ML estimates for real and hypothetical materials.

According to ML-r²SCAN shifted to the HSE06 gap, K$_{8}$Tl$_{3}$Ta$_{2}$O$_{6}$F$_{9}$ (I4mm) has a direct optical absorption coefficient α at λ = 589 nm of 0.0 per μm.

At the ML-r²SCAN+U shifted to the HSE06 gap level, MnMo$_{2}$TaO$_{8}$ (C2/m) shows a direct optical absorption coefficient α at λ = 589 nm of 10.0 per μm.

At the ML-r²SCAN shifted to the HSE06 gap with spin–orbit coupling level, CsBiHgBr$_{6}$ (P312) shows a direct optical absorption coefficient α at λ = 589 nm of 0.0 per μm.

At the ML-r²SCAN shifted to the HSE06 gap level, NaCuZnF6 (P-31c, #163) shows a direct optical absorption coefficient α at λ = 589 nm of 0.0 per μm.

At the ML-r²SCAN shifted to the HSE06 gap level, Ca$_{2}$PN$_{3}$ (Cmc2$_{1}$) shows a direct optical absorption coefficient α at λ = 589 nm of 0.0 per μm.

At the ML-r²SCAN shifted to the HSE06 gap with spin–orbit coupling level, Pb$_{2}$SeI$_{2}$ (P$\bar{3}$m1) shows a direct optical absorption coefficient α at λ = 589 nm of 10.9 per μm.

According to ML-r²SCAN+rVV10 shifted to the HSE06 gap, Ag2NbI5Cl (I4mm) has a direct optical absorption coefficient α at λ = 589 nm of 7.9 per μm.

According to ML-r²SCAN+rVV10 shifted to the HSE06 gap, SbAs$_{3}$Se$_{6}$ (P2$_{1}$/m) has a direct optical absorption coefficient α at λ = 589 nm of 28.7 per μm.

According to ML-r²SCAN+rVV10 shifted to the HSE06 gap, InGa$_{4}$H$_{5}$C$_{10}$N$_{11}$ (P$\bar{1}$) has a direct optical absorption coefficient α at λ = 589 nm of 0.0 per μm.

According to ML-r²SCAN+rVV10 shifted to the HSE06 gap, C18H15ClN2 (P-1) has a direct optical absorption coefficient α at λ = 589 nm of 0.0 per μm.

At the ML-r²SCAN+U+rVV10 shifted to the HSE06 gap level, Cs$_{4}$Tl$_{3}$Fe$_{2}$SbCl$_{17}$ (P4/mmm) shows a direct optical absorption coefficient α at λ = 589 nm of 3.4 per μm.

According to ML-r²SCAN shifted to the HSE06 gap, Ba$_{2}$WO$_{5}$ (C2/c) has a direct optical absorption coefficient α at λ = 589 nm of 0.0 per μm.